Estimates, from a fitted model

Columns: ML-estimated band gap E_g [eV]; ML-estimated hardness [GPa]
Cs0.9K0.1Tl0.84Cl3 | 2.57 0.78
AlBiIn2S6 | 1.78 2.06
Si0.32Ge0.68 | 1.00 8.4
Lu0.16Y1.84VO8P (No. 119) | 4.14 7.8
Mo0.94W0.06Te2 | 0.88 2.29
Cu7GeTe5I | 0.94 2.15
AgSe3SmSr | 2.08 1.74
Si0.06Ge0.94 | 0.78 6.9
Ag3As0.3Sb0.7S3 | 1.93 1.05
Ce2.6La0.4MoO7 | 1.95 8.0
ordered Ba3.5Ca0.5IrO6 | 0.78 6.6
ClO4SmTm2 | 5.26 5.1
Ba0.06Sr2.94Nb6Si4O26 | 3.73 7.8
Sr1.6Cd0.4TeO5 | 4.13 6.6
Li4Nd4S15Si2Sm2 | 2.80 3.60
Cccm Rb2CaS2(H2O)2 | 4.34 1.27